Estimates, from a fitted model

# ML-estimated thermal conductivity κ [W/(m K)]; ML-estimated hardness [GPa]; ML-estimated bulk modulus [GPa]
Mo0.92Ta0.08S2 is 41.1 5.5 56
P7Rh12Sb2 is 9.4 8.0 190
TeS is 1.91 1.03 17
Rb2CeF6 is 1.66 1.71 27
Sc1.3Yb0.7Si2O7 (C2/m) is 5.2 10.8 160
FePd2Sn is 27.9 2.75 150
Cu2Ge0.8Si0.2O4 is 4.15 6.7 100
SrBe2S2 is 8.0 4.15 61
CuI2 (P-3m1, No. 164) is 1.55 0.77 17
Ba2CaAs2 is 1.14 2.30 33
As2Cr is 6.4 7.1 120
Ca2.94Fe0.06Al2Si3O12H0.28 is 6.0 14.3 160
B3O10Sr4Tm is 1.60 5.8 80
BiCs9Te6 is 0.427 0.66 13
KLu0.9La0.1W2O8 is 2.93 4.59 110
La2Tb2ReO8 is 1.72 9.3 140